Approximate values from a learned model for possibly hypothetical materials (not simulated directly)

amorphous silicon aluminum oxynitride (Si0.65Al0.35O1.327N0.332) by ML-r²SCAN+rVV10 (remark: a learned potential made the glass) -> Young's modulus 119 GPa